Formula, Space group, Functional, Remark, Highest zone-center phonon frequency [cm⁻¹]
monoclinic Na2Zn2O3, No. 14, ML-r2SCAN, without LO-TO splitting, 605
Si3C2S2, P42/nmc, ML-r2SCAN, without LO-TO splitting, 868
cubic Li3LaC6N10, No. 206, ML-r2SCAN, without LO-TO splitting, 2231
tetragonal MnFeAl4, No. 123, ML-r2SCAN, without LO-TO splitting, 422
monoclinic LiMg2Al3Te7, No. 5, ML-r²SCAN+rVV10, without LO-TO splitting, 360
BaP10, Cmc21, ML-r2SCAN, without LO-TO splitting, 483
triclinic Ca3TiO5, No. 1, ML-r2SCAN, without LO-TO splitting, 739
hexagonal CaCo2Mn9, No. 191, ML-r2SCAN, without LO-TO splitting, 305
tetragonal MgRhZn2, No. 139, ML-r2SCAN, without LO-TO splitting, 288
trigonal CaAg4TeS5, No. 164, ML-r2SCAN, without LO-TO splitting, 310
BaHI, P4/nmm, ML-r²SCAN+rVV10, without LO-TO splitting, 853
rhombohedral YPaTe4, No. 166, ML-r2SCAN, without LO-TO splitting, 159
C13H15IO4, P1, ML-r2SCAN, without LO-TO splitting, 3199
hexagonal Li3As, No. 194, ML-r2SCAN, without LO-TO splitting, 460
triclinic PdSb4SiO7(BO3)2, No. 1, ML-HSE06, without LO-TO splitting, 1469
tetragonal SrRu2O4, No. 80, ML-r²SCAN+U, without LO-TO splitting, 643
monoclinic Sr2BeO2I2, No. 12, ML-HSEsol, without LO-TO splitting, 1178
KFe(HPO3)2, P63mc, ML-r²SCAN+U, without LO-TO splitting, 2577
NaMgCl3, Pnma, ML-r²SCAN+rVV10, without LO-TO splitting, 333
monoclinic Cs2Te, No. 8, ML-PBEsol+U, without LO-TO splitting, 105
orthorhombic Mg6Sn2Ge, No. 71, ML-r2SCAN, without LO-TO splitting, 271
rhombohedral Cs2LiScCl6, No. 166, ML-r²SCAN+rVV10, without LO-TO splitting, 354
trigonal LaPtAlO6, No. 149, ML-r2SCAN, without LO-TO splitting, 708
triclinic CuAgGeTeSe2, No. 1, ML-r²SCAN+rVV10, without LO-TO splitting, 263
orthorhombic BaAl2O4, No. 62, ML-r2SCAN, without LO-TO splitting, 770
trigonal RaSr2H12C12O6F10, No. 143, ML-HSE06, without LO-TO splitting, 3263
monoclinic RbAuS3, No. 15, ML-r²SCAN+rVV10, without LO-TO splitting, 470
orthorhombic KZnTiOF5, No. 74, ML-PBE0, without LO-TO splitting, 866
BaGa4Se7, Pc, ML-HSEsol, without LO-TO splitting, 303
tetragonal LiPbWF8, No. 82, ML-r²SCAN+U, without LO-TO splitting, 655
triclinic Sr3Ga8GeTe14, No. 2, ML-r2SCAN, without LO-TO splitting, 246
orthorhombic WRuO6, No. 64, ML-r2SCAN, without LO-TO splitting, 960